Surrogate-model predictions

{"formula": "CuAl(001)/As2S3(010) interface", "xc": "ML-predicted r2SCAN+rVV10", "remark": "this method failed a lab check: work of separation", "ideal work of separation [J m-2]": 1.1}
{"formula": "Pt(111)/MoO2(010) interface", "xc": "ML-predicted r2SCAN+rVV10", "remark": "this method has passed no lab check, and failed one on pairs that react", "ideal work of separation [J m-2]": 0.9}
{"formula": "Ta3Al2C(110)/CdSnP2(110) interface", "xc": "ML-predicted r2SCAN+rVV10", "remark": "this method failed a lab check: work of separation", "ideal work of separation [J m-2]": 2.7}
{"formula": "Ru(0001)/YAlO3(001) interface", "xc": "ML-predicted r2SCAN+rVV10", "remark": "this method failed a lab check: a work of adhesion's change between two substrates", "ideal work of separation [J m-2]": 1.8}
{"formula": "CoSi2(110)/MgPd(100) interface", "xc": "ML-predicted r2SCAN+rVV10", "ideal work of separation [J m-2]": 3.3}
{"formula": "CoSi(100)/Ta5B6(010) interface", "xc": "ML-predicted r2SCAN+rVV10", "ideal work of separation [J m-2]": 4.1}
{"formula": "LaN(100)/t-ZrO2(100) interface", "xc": "ML-predicted r2SCAN+rVV10", "ideal work of separation [J m-2]": 1.2}
{"formula": "Ni2In3(01-11)/VN(100) interface", "xc": "ML-predicted r2SCAN+rVV10", "ideal work of separation [J m-2]": 1.2}